These calculated values have been blurred a little, so none is exact

compound  symmetry  case  method  remark  result
cuprite Cu2O  -  N_O-Na_Cu pair  approximate HSE06  -  binding energy evaluated at the valence band's top -0.51 eV
hafnon, HfSiO4  -  oxygen vacancy paired with the oxygen vacancy  approximate HSE06  -  complex binding energy with E_F at mid-gap 0.81 eV
HfO2  Pca21  F on O's site next to N on O's site  approximate HSE06  -  energy released by the reaction F_O(+1) + N_O(+3) → F_O–N_O(+4) -0.11 eV
Hf0.5Zr0.5O2 in hafnia's polar orthorhombic form, with Hf and Zr in alternate (001) planes  -  W_Hf-H_i pair  approximate HSE06  some electrons of W_Hf–H_i(-5) may be the host's own; W_Hf–H_i(-5) may not be converged; the host may rearrange around W_Hf–H_i(-5); some electrons of W_Hf(-6) may be the host's own; W_Hf(-6) may not be converged; the host may rearrange around W_Hf(-6)  binding energy evaluated at the conduction band's bottom 0.4 eV
monoclinic ZrO2  -  Ge substituting for Zr and the C_O substitutional defect on neighbouring sites  approximate HSE06  some electrons of C_O–Ge_Zr(-4) may be the host's own  binding energy for E_F pinned at the conduction band's bottom -0.77 eV
diamond cubic Si  Fd-3m  V_Si vacancy beside N in place of one Si atom  approximate HSE06  -  neutral complex dissociation energy 2.3 eV
In0.5Ga0.5As, with In and Ga in alternate (001) planes (the real alloy is mostly random)  -  tin in place of one indium atom paired with the gallium vacancy  approximate HSE06  Sn_In–v_Ga can rearrange into a lower defect; v_Ga can rearrange into a lower defect  charge-neutral pair binding energy 1.2 eV
wurtzite BeO  P63mc  complex of a vacant Be site and a single Be vacancy at nearest-neighbour separation  approximate HSE06  v_Be–v_Be can rearrange into a lower defect  energy released by the reaction v_Be(-1) + v_Be(0) → v_Be–v_Be(-1) 0.57 eV
4H-SiC  -  Mg occupying one Si site and one B atom in place of a host C atom side by side  approximate HSE06  B_C–Mg_Si can rearrange into a lower defect  energy lowering upon pairing, B_C(-1) + Mg_Si(-1) → B_C–Mg_Si(-2) 0.43 eV
fluorite CaF2  -  Na_Ca-V_Ca pair  approximate HSE06  the host may rearrange around Na_Ca–v_Ca(0); the host may rearrange around v_Ca(0)  binding energy (positive if they attract) (Na_Ca(0) + v_Ca(0) → Na_Ca–v_Ca(0)) 1 eV
wurtzite GaN  -  nearest-neighbor pair of substitutional P on the N sublattice and a Li atom occupying a Ga site  approximate HSE06  Li_Ga–P_N(+4) can rearrange into a lower defect; Li_Ga–P_N(+4) has rearranged away from the named sites; Li_Ga–P_N can rearrange into a lower defect  binding energy (attraction positive) for Li_Ga(+1) + P_N(+1) + 2 h⁺ → Li_Ga–P_N(+4) 4.59 eV
wurtzite AlN  P63mc  Li on Al's site next to interstitial H  approximate HSE06  -  binding energy (positive if they attract) (between neutral defects) 4.98 eV
zinc-blende GaAs  -  single Sn atom replacing Ga immediately neighbouring Cu at a site normally held by Ga  approximate HSE06  -  pair binding energy (Cu_Ga(-1) + Sn_Ga(+1) → Cu_Ga–Sn_Ga(0)) 0.71 eV
wurtzite ZnO  -  substitutional Mg on the Zn sublattice paired with a Sn atom occupying a Zn site  approximate HSE06  -  binding energy (positive if they attract) (Mg_Zn(0) + Sn_Zn(+1) → Mg_Zn–Sn_Zn(+1)) 0.07 eV
zinc-blende CdTe  -  As on the Te sublattice directly beside As substituting for Te  approximate HSE06  the host may rearrange around As_Te(+1)  complex binding energy for total charge +2 1.29 eV
sinoite (Si2N2O)  -  O substituting for N paired with O at a N site  approximate HSE06  some electrons of O_N(-3) may be the host's own  Fermi-level-dependent binding energy at the conduction band's bottom -1.18 eV